an ML model of a dielectric-dependent hybrid with spin–orbit coupling gives the interface of SrZrO3 with Ba0.5Sr0.5Hf0.25Sn0.75O3, coherently strained to (001)-oriented PbZr0.25Sn0.75O3 (remark: this method failed a lab check) a conduction band discontinuity ΔE_c (positive if higher in Ba0.5Sr0.5Hf0.25Sn0.75O3) of -1.16 eV.

an ML model of a dielectric-dependent hybrid with spin–orbit coupling predicts that LaIn0.25Lu0.75O3/KTaO3 on Ba0.5Pb0.5Hf0.75Ti0.25O3(001) (remark: this method failed a lab check) has a conduction band discontinuity ΔE_c (positive if higher in KTaO3) of -2.77 eV.

an ML model of a dielectric-dependent hybrid with spin–orbit coupling predicts that Ba0.5Sr0.5ZrO3/LaAl0.25Y0.75O3 on KTa0.75Nb0.25O3(001) (remark: this method failed a lab check) has a conduction band discontinuity ΔE_c (positive if higher in LaAl0.25Y0.75O3) of 1.70 eV.

an ML model of a dielectric-dependent hybrid with spin–orbit coupling predicts that the interface of SrHfO3 with LaScO3, coherently strained to (001)-oriented SrHfO3 (remark: this method failed a lab check) has a conduction band discontinuity ΔE_c (positive if higher in LaScO3) of 0.23 eV.

an ML model of a dielectric-dependent hybrid with spin–orbit coupling predicts that the interface of LaScO3 with LaLu0.5In0.5O3, coherently strained to (001)-oriented SrHfO3 (remark: this method failed a lab check) has a conduction band discontinuity ΔE_c (positive if higher in LaIn0.5Lu0.5O3) of 0.12 eV.

an ML model of a dielectric-dependent hybrid with spin–orbit coupling gives Ca0.5Pb0.5TiO3/PbTiO3 on LaScO3(001) (remark: this method failed a lab check) a conduction band discontinuity ΔE_c (positive if higher in PbTiO3) of -0.07 eV.

an ML model of a dielectric-dependent hybrid with spin–orbit coupling gives the interface of β-AlGa0.5In0.5O3 with β-Al1.5In0.25Ga0.25O3, coherently strained to (001)-oriented β-In0.5Ga1.5O3 (remark: this method failed a lab check) a conduction band discontinuity ΔE_c (positive if higher in β-Al1.5In0.25Ga0.25O3) of 0.58 eV.

an ML model of a dielectric-dependent hybrid with spin–orbit coupling predicts that β-Al0.75Ga1.25O3/β-In0.25Ga1.75O3 on β-AlGaO3(001) (remark: this method failed a lab check) has a conduction band discontinuity ΔE_c (positive if higher in β-In0.25Ga1.75O3) of -0.93 eV.

an ML model of a dielectric-dependent hybrid with spin–orbit coupling gives the interface of β-Ga1.5Al0.5O3 with β-Al1.25In0.5Ga0.25O3, coherently strained to (010)-oriented β-Al1.25Ga0.75O3 (remark: this method failed a lab check) a conduction band discontinuity ΔE_c (positive if higher in β-Al1.25In0.5Ga0.25O3) of -0.22 eV.

an ML model of a dielectric-dependent hybrid with spin–orbit coupling gives the interface of PbHfO3 with BiInO3, coherently strained to (001)-oriented KTa0.25Nb0.75O3 (remark: this method failed a lab check) a conduction band discontinuity ΔE_c (positive if higher in BiInO3) of 0.59 eV.

an ML model of a dielectric-dependent hybrid with spin–orbit coupling predicts that the interface of SrTi0.5Hf0.5O3 with PbTiO3, coherently strained to (001)-oriented SrZrO3 (remark: this method failed a lab check) has a conduction band discontinuity ΔE_c (positive if higher in PbTiO3) of -1.04 eV.

an ML model of a dielectric-dependent hybrid with spin–orbit coupling gives K0.5Ag0.5TaO3/Sr0.5Pb0.5Hf0.5Ti0.5O3 on SrZr0.25Ti0.75O3(001) (remark: this method failed a lab check) a conduction band discontinuity ΔE_c (positive if higher in Sr0.5Pb0.5Hf0.5Ti0.5O3) of 0.61 eV.

an ML model of a dielectric-dependent hybrid with spin–orbit coupling predicts that La0.5Y0.5Al0.5Sc0.5O3/Ba0.5Pb0.5Zr0.75Hf0.25O3 on SrTiO3(001) (remark: this method failed a lab check) has a conduction band discontinuity ΔE_c (positive if higher in Ba0.5Pb0.5Zr0.75Hf0.25O3) of -2.15 eV.

an ML model of a dielectric-dependent hybrid with spin–orbit coupling predicts that the interface of BaZrO3 with Pb0.5Ca0.5SnO3, coherently strained to (001)-oriented BaZrO3 (remark: this method failed a lab check) has a conduction band discontinuity ΔE_c (positive if higher in Ca0.5Pb0.5SnO3) of -1.49 eV.

an ML model of a dielectric-dependent hybrid with spin–orbit coupling predicts that the interface of PbSn0.75Hf0.25O3 with AgTaO3, coherently strained to (001)-oriented SrTiO3 (remark: this method failed a lab check) has a conduction band discontinuity ΔE_c (positive if higher in AgTaO3) of -0.12 eV.

an ML model of a dielectric-dependent hybrid with spin–orbit coupling gives the interface of Bi0.5La0.5ScO3 with KTaO3, coherently strained to (001)-oriented PbSn0.75Ti0.25O3 (remark: this method failed a lab check) a conduction band discontinuity ΔE_c (positive if higher in KTaO3) of -0.99 eV.